Estimates for ideal, clean interfaces

rhombohedral Ni3C(01-12) grown on CaF2-type NiSi2(111) | estimated r2SCAN+rVV10 | ideal work of separation 4.18 J/m2
C49 ZrSi2(001) grown on monoclinic ZrO2(11-1) | estimated r2SCAN+rVV10 (remark: this method failed a lab check: work of separation) | ideal work of separation 1.26 J/m2
F-43m BAs(110) on P3121 GeO2(10-11) | estimated r2SCAN+rVV10 | ideal work of separation 1.45 J/m2
hexagonal MnSb(10-11) grown on orthorhombic KO(111) | estimated r2SCAN+rVV10 (remark: this method failed a lab check: work of separation) | ideal work of separation 0.57 J/m2
Mo(110) on top of MgF2(101) | estimated r2SCAN+rVV10 (remark: this method failed a lab check: a work of adhesion's change between two substrates) | ideal work of separation 0.85 J/m2
rhombohedral Sr2NI(0001) grown on tetragonal SnF4(001) | estimated r2SCAN+rVV10 | ideal work of separation 0.19 J/m2
tetragonal MgF2(101) grown on tetragonal BaMoO4(101) | estimated r2SCAN+rVV10 | ideal work of separation 0.65 J/m2
cubic NaCl(100) grown on cubic MnSe(100) | estimated r2SCAN+rVV10 | ideal work of separation 0.68 J/m2